Estimates, from a fitted model

Columns: ML-estimated longitudinal speed of sound [km/sec]; ML-estimated enthalpy of formation [eV/atom]
NaAgAs2O6, 4.76 -1.43
cubic LuNi0.84Co0.16Sb (No. 216), 4.45 -0.88
TiB4O8, 9.2 -2.76
K8Zn17.3Cu0.7Bi28 (Pm-3n), 2.73 -0.18
Ti2Sc, 5.8 -0.07